Estimates, from a fitted model

For each compound: ML-estimated modulus of compression [gigapascals]; ML-estimated heat of formation [eV atom⁻¹]; ML-estimated Debye temperature Θ_D [kelvin]; ML-estimated thermal conductivity [W/(cm K)]
Mn₀.₉₅Ni₀.₀₅ is 126 -0.06 437 0.052
Ni2Mo3C0.48N0.52 (P4132) is 342 -0.17 487 0.068
Rb3Si2Br3O13 is 30.7 -1.25 289 0.0123
AlCd₂ is 60 0.01 216 0.71
ZrPdO₄ is 210 -2.10 520 0.089
TiCuBi is 80 -0.17 225 0.0425
Ir0.68Ru0.32 is 338 -0.02 457 1.17
Rb₃AgF (Pm-3m, No. 221) is 10.7 -1.04 125 0.074